Learned estimates of DFT results for materials that may not exist (not simulated directly).

ML-DFT (r2SCAN) gives monoclinic BaSnSiO5 [C2/c, no. 15] a valence-band hole effective mass of 3.17 m_e.